ML estimates for known or invented materials (not calculations).

Nb2Ba2O7 (P-1, no. 2) by ML-r2SCAN → high-frequency dielectric constant 3.29
Zn3Ir/amorphous ZrO2 interface by ML-r2SCAN (remark: a learned potential made the glass; this method failed a lab check) → effective work function 3.86 eV
P-3m1 BaMg2Sb2(10-11)/P4/nmm PrSF(001) heterostructure by ML-r²SCAN+rVV10 with HSE06 band edges (remark: 4f levels left out) → valence band lineup (BaMg2Sb2 measured from PrSF) 2.26 eV
SiGe covered by amorphous Mg2Si2O7 by ML-r²SCAN with hybrid band edges (remark: a learned potential made the glass; this method failed a lab check) → conduction band offset (Mg2Si2O7 relative to SiGe) 2.82 eV
alpha-Cr, Ni as a dilute alloying solute by ML-r2SCAN → solution energy relative to the elemental solute 0.53 eV
glassy Ge25Si10Se57S8 by an ML model of a learned potential → density (d) 3.63 g/cm³
Al (P63/mmc, no. 194), Si as a dilute alloying solute by ML-r2SCAN → solution energy relative to the elemental solute 0.67 eV
tetragonal Dy2Ge2O7 by ML-PBE0 → static dielectric constant ε0 10.7